Machine-learning estimates, not calculations

With ML-r2SCAN, we obtain for interstitial vanadium diffusion in 4H-SiC (q=+2) a migration barrier of 2.87 eV.

Calculations on interstitial Ta diffusion in monoclinic ZrO2 (q=0) with ML-HSE06 yield a migration barrier of 2.6 eV.

Calculations on diffusion of Te-site N via Te vacancies in zinc-blende CdTe (q=+1) with ML-estimated HSE06 yield a migration barrier of 1.47 eV.

Calculations on As migration by the interstitial mechanism in ZrSiO4 in I41/amd (zircon-type, charge 0) with surrogate r2SCAN yield a migration barrier of 0.45 eV.

With ML-HSE06, we obtain for Ti migration by the interstitial mechanism in ZnO in P63mc (wurtzite, charge +1) a migration barrier of 0.99 eV.

Calculations on Br migration by the interstitial mechanism in ZnTe in F-43m (zinc-blende, charge +1) with ML-estimated r2SCAN yield a migration barrier of 0.87 eV.

Calculations on Se migration by the interstitial mechanism in BAs in F-43m (zinc-blende, charge -2) with ML-r2SCAN yield a migration barrier of 1.78 eV.

Calculations on interstitial Co diffusion in orthorhombic Si2N2O (q=+2) with estimated r2SCAN yield a migration barrier of 0.46 eV.